Estimated by a model fitted to DFT

Calculations on Pm-3m LuMg(100) on Cmce CoGe2(110) with ML-estimated r²SCAN+rVV10 yield a W_sep of 3.72 J/m^2.